Read every value below as a machine-learned estimate of what the stated method would give, not as a calculation or measurement. Some random noise has been added.

Estimated pairwise binding energy for one Sc atom in an interstitial position paired with interstitial Pt at nearest-neighbour distance in Si (Fd-3m) (remark: all defects neutral) (ML-estimated HSE06): 1.2 eV.
This section concerns a vacancy whose nearest neighbours include three Be and one Sn in germanium, whose total association energy (energy released when the vacancy and all dopants come together, all species neutral) in ML-estimated HSE06 is 2.4 eV.
Going by ML-estimated r2SCAN, the segregation energy (best interface site versus semiconductor bulk, negative values favour pile-up) for one Al atom in an interstitial position at the Lu (hcp)/Si(111) interface (remark: an idealized interface) should be -2.61 eV.
With exchange and correlation described by ML-estimated r2SCAN, the relaxed separation energy per unit area for Au(111)/rock salt-type NaF(001) with Mn at 11.5 atoms per nm² between film and substrate (remark: not checked against measurements) is about 0.7 J/m2.
If ML-estimated HSE06 is used for the Sn_Zr substitutional defect adjacent to Pt substituting for Si in ZrSiO4, the resulting neutral binding energy (referenced to the two isolated neutral defects, positive if pairing is favoured) is about 0.2 eV.
Turning to Nb on Si(110) with a single Pd interstitial at the interface (remark: an idealized interface), the ML-estimated r2SCAN dopant segregation energy amounts to -2.0 eV.
The entry for the complex formed when an interstitial W atom joins the vacancy-centred NV cluster in Ge (remark: all defects neutral) records the ML-estimated HSE06 interstitial-to-cluster binding energy as about 5.0 eV.
With ML-estimated r2SCAN, the segregation energy (best interface site versus semiconductor bulk, negative values favour pile-up) for the Na interstitial at the plane of contact between TiPt3 and Si(111) (remark: an idealized interface) is -1.85 eV.
Turning to the Zr5Ge3/SiGe(001) interface with one S atom in place of a host Si atom (remark: an idealized interface), the ML-estimated r2SCAN segregation energy (minimum dopant energy over interface sites minus its energy within the semiconductor) amounts to -3.15 eV.
Density functional theory with ML-estimated r2SCAN puts the dopant segregation energy (best interface site relative to the semiconductor interior, negative if the interface is preferred) for a substitutional Sn atom at the interface between Er5Si3 and Si(001) (remark: an idealized interface) at -0.4 eV.
Question: For the ZrGa (relaxed from COD 1522708)/Si(110) interface with an extra Ti atom between lattice sites (remark: an idealized interface), what is the best-site segregation energy in ML-estimated r2SCAN? Answer: about -1.5 eV.
For the Zn_Ge substitutional defect at the Hf5Si3 (Mn5Si3 type)/Ge(001) interface (remark: an idealized interface), ML-estimated r2SCAN gives the segregation energy (final minus initial energy as the dopant leaves the semiconductor interior for the best interface site) as -0.97 eV.
If you need the relaxed adhesion energy (work per area to split the interface, minimized over which surface keeps the impurity) for the Ta(110)-on-Ti5Si3(10-10) (Mn5Si3 structure) interface carrying 13.2 atoms/nm² of H (remark: this method has passed no lab check, and failed one on pairs that react), ML-estimated r2SCAN+rVV10 gives 3.42 J/m2.
The work of separation (relaxed separated slabs minus the joined interface, per unit area, with the impurity on its preferred side) obtained with ML-estimated r2SCAN for Ru(0001) on tetragonal zirconia-type HfO2(001) with Si at an areal density of 2.6 nm^-2 trapped beneath the film (remark: not checked against measurements) is 0.6 J/m².
